orthorhombic CsCdHfPSe₂ in Cmcm, orthorhombic by ML-r2SCAN+rVV10 -> E 58 GPa
RbNaMgO2 in C2/c by ML-r2SCAN -> E 65 GPa